According to ML-r2SCAN+rVV10, monoclinic Mg₂MnO₁₅Si₃Te₃ [Pc] has a conduction-band effective mass of 1.5 m0. At the ML-r2SCAN+rVV10 level, triclinic Ag₂AsO₆V [P1̄] shows a conduction-band effective mass of 4 m0. At the ML-r2SCAN+rVV10 level, UC10O2N2H10Cl4 [P-1] shows a conduction-band effective mass of 27 m0. According to ML-r2SCAN, orthorhombic AgGaS₄Te [Imma] has a conduction-band effective mass of 0.3 m0. At the ML-r2SCAN+rVV10 level, tetragonal AgBiNpS₄ [P4̄2m] shows a conduction-band effective mass of 10 m0. According to ML-r2SCAN, NaMoO3F [P-1] has a conduction-band effective mass of 4 m0. At the ML-r2SCAN+rVV10 level, monoclinic Br₂I₄PaRb₂ [C2/m] shows a conduction-band effective mass of 11 m0. At the ML-r2SCAN+rVV10 level, triclinic Cu₂Ga₅K₃S₃Te₇ [P1̄] shows a conduction-band effective mass of 0.5 m0. At the ML-r2SCAN+rVV10 level, monoclinic In₂Se₂Te [C2/m] shows a conduction-band effective mass of 0.27 m0. According to ML-r2SCAN+rVV10, rhombohedral Hf₃Li₄S₈ [R3̄m] has a conduction-band effective mass of 0.6 m0. According to ML-r2SCAN+rVV10, orthorhombic Cd₂HgTe₄Zn [Pmn2₁] has a conduction-band effective mass of 0.08 m0. At the ML-r2SCAN+rVV10 level, triclinic Ga₂HgO₂S₂ [P1] shows a conduction-band effective mass of 0.24 m0. According to ML-r2SCAN+rVV10, tetragonal F₄GaH₄P [I4/mcm] has a conduction-band effective mass of 0.7 m0. At the ML-r2SCAN+U level, monoclinic NpO₆PaTe [C2/c] shows a conduction-band effective mass of 15 m0. At the ML-r2SCAN level, triclinic AlBaFO₄Si [P1̄] shows a conduction-band effective mass of 0.5 m0. According to ML-r2SCAN, monoclinic Hf₂K₃LiS₆ [C2/m] has a conduction-band effective mass of 0.8 m0.